ML estimates.

SrTm2Si3S10 (P-1, No. 2) by ML-r2SCAN+rVV10 (remark: 4f levels left out) => estimated band gap 3.01 eV